Surrogate-model predictions

ML-predicted HSE06 gives a pair made of a P-on-Si substitution and a H interstitial in quartz (silica) in P3221, no. 154 (remark: shallow levels aren't counted) an E(0/2−) - E_VBM of 7.21 eV.

ML-predicted HSE06 gives a pair made of a Cu-on-Hf substitution and a Ta-on-Hf substitution in m-hafnium oxide (remark: shallow levels aren't counted) an E(2+/+) - E_VBM of 0.31 eV.

ML-predicted HSE06 predicts that a pair made of an As-on-N substitution and a Sn-on-Al substitution in wurtzite aluminum nitride (remark: shallow levels aren't counted) has an E(+/−) - E_VBM of 4.29 eV.

surrogate HSE06 gives a pair made of a Mn interstitial and a native O interstitial in ordered Hf0.5Zr0.5O2 in Pc, no. 7 (ordered mixed crystal) (remark: shallow levels aren't counted) an E(3+/2+) - E_VBM of 1.65 eV.

ML-predicted HSE06 gives a pair made of a P-on-Si substitution and a vacancy on the C sublattice in 4H-silicon carbide (remark: shallow levels aren't counted) an E(2+/+) - E_VBM of 0.97 eV.

estimated HSE06 gives Sn on In's site next to interstitial C in bixbyite In2O3 in Ia-3 (remark: shallow levels aren't counted) an E(5+/3+) - E_VBM of 1.16 eV.

ML-estimated HSE06 gives As on O's site next to a vacancy of O in beta-Ga2O3 in C2/m (remark: shallow levels aren't counted) an E(7+/5+) - E_VBM of 0.45 eV.

ML-predicted HSE06 predicts that a pair made of a S-on-Si substitution and a vacancy on the Ge sublattice in zincblende Si0.5Ge0.5 (ordered mixed crystal) (remark: shallow levels aren't counted) has an E(−/2−) - E_VBM of 0.95 eV.

estimated HSE06 predicts that Sn on Ga's site next to interstitial As in zinc-blende GaAs in F-43m (remark: shallow levels aren't counted) has an E(+/0) - E_VBM of 0.47 eV.

ML-predicted HSE06 predicts that As on O's site next to In on Y's site in cubic Y2O3 in Ia-3 (remark: shallow levels aren't counted) has an E(+/0) - E_VBM of 2.36 eV.

estimated HSE06 gives Ba on Al's site next to Ca on Al's site in α-Al2O3 in R-3c (remark: shallow levels aren't counted) an E(0/−) - E_VBM of 1.63 eV.

ML-predicted HSE06 predicts that a pair made of a substitutional Al atom and a Si vacancy in diamond cubic silicon in Fd-3m, no. 227 (remark: shallow levels aren't counted) has an E(−/2−) - E_VBM of 1.08 eV.

estimated HSE06 gives a pair made of a Sn-on-Ga substitution and a Co interstitial in wurtzite gallium nitride in P63mc, no. 186 (remark: shallow levels aren't counted) an E(+/0) - E_VBM of 3.07 eV.

ML-estimated HSE06 gives a pair made of a Be-on-Zr substitution and a W-on-Zr substitution in baddeleyite (zirconia) (remark: shallow levels aren't counted) an E(3+/2+) - E_VBM of 0.44 eV.

surrogate HSE06 gives a pair made of a N-on-O substitution and a Cr interstitial in B4 zinc oxide (remark: shallow levels aren't counted) an E(+/0) - E_VBM of 2.28 eV.

estimated HSE06 predicts that a pair made of a Lu-on-Zn substitution and a Mg-on-Ga substitution in IGZO in P2/m, no. 10 (ordered mixed crystal) (remark: shallow levels aren't counted) has an E(+/0) - E_VBM of 0.09 eV.

ML-estimated HSE06 predicts that a pair made of a Na-on-Ga substitution and a vacancy on the Ga sublattice in zincblende gallium phosphide (remark: shallow levels aren't counted) has an E(0/−) - E_VBM of 0.55 eV.

estimated HSE06 predicts that a pair made of a Nb-on-Si substitution and a H interstitial in disilicon dinitride oxide in Cmc21, no. 36 (remark: shallow levels aren't counted) has an E(−/2−) - E_VBM of 5.47 eV.

estimated HSE06 gives F on C's site next to a vacancy of C in C in Fd-3m (remark: shallow levels aren't counted) an E(+/0) - E_VBM of 1.86 eV.